These calculated values have been blurred a little, so none is exact.

With approximate r2SCAN+rVV10 with HSE06 band edges, the valence-band edge of BiOI above that of Sb<sub>2</sub>Te<sub>3</sub> for Sb2Te3 on BiOI (remark: this method failed a lab check: barrier for holes) is -1.20 eV.
Using approximate r2SCAN+rVV10 with HSE06 band edges, we find that the valence-band edge of Bi<sub>2</sub>Se<sub>3</sub> above that of CF for CF on Bi2Se3 (remark: this method failed a lab check: barrier for holes) is 2.59 eV.
Evaluating the valence-band edge of MoS<sub>2</sub> above that of TiNBr for 1L-TiNBr/1L-MoS<sub>2</sub> (remark: this method failed a lab check: barrier for holes) with approximate r2SCAN+rVV10 with HSE06 band edges gives 0.51 eV.
System: 1L-ZrSSe/1L-Mo<sub>0.25</sub>W<sub>0.75</sub>Se<sub>2</sub> (remark: this method failed a lab check: barrier for holes); functional: approximate r2SCAN+rVV10 with HSE06 band edges; valence-band edge of Mo<sub>0.25</sub>W<sub>0.75</sub>Se<sub>2</sub> above that of ZrSSe: about 0.98 eV.
